Estimates, from a fitted model

# ML-estimated shear modulus [gigapascals]; ML-estimated Debye temperature Θ_D [K]; ML-estimated thermal expansion coefficient [ppm/°C]
FeAlCu2: 54 371 16
Cd0.98Co0.02Se: 15.3 182 3.9
AlHf3B: 90 334 7.9
Dy2AgSi3: 61 372 12
Mn2AlC: 93 589 12
Y2SrAl2O7: 109 655 9
Ti2AlH: 69 549 11
BaFe2SO3 (space group Imm2, No. 44): 27.3 309 11
SiB2C (space group R-3m, No. 166): 157 1083 5.3
Ge0.92Ga0.08Cu2Se3: 21.8 240 10
BaIrS3: 28.7 235 12
CeGa: 31.0 233 13
SrEr2Ga2O7 (space group I4/mmm, No. 139): 85 491 9
Ti4AlO3: 96 614 11
Mg0.982Co0.018O2Na2: 40.8 550 19
Ti3Si0.4Ge0.6C2: 133 728 9
Ti0.9Y0.1: 43.9 371 9
Mn5Ge6: 62 406 17
BaCrFe0.9Ru0.1As2: 34.5 265 14
B2SbMo5: 112 417 7.8
NdYCd3Mo: 32.1 212 13
LuMnO6SmZn: 74 417 10
Rb2GeP2: 9.8 192 25
Gd2Ti2C4S13: 15.5 252 14
NdCrSe3: 40.1 272 12
Cd0.982Mn0.018S2H2: 9.7 205 14
ZnAlCu2: 47.2 333 19
Rb2Sb3: 7.8 138 28
Ni4O: 66 381 13
Co0.98Mn0.02O2H2: 31.7 441 17
MnGeAg2: 23.2 199 20
Nd2PbAl2O7: 96 488 9